| formula | symmetry | functional | remark | highest-frequency Γ mode without LO–TO splitting [cm^-1] |
|---|---|---|---|---|
| RbMgF3 (rubidium magnesium trifluoride) | Pm-3m | ML-r2SCAN | without LO-TO splitting | 382 |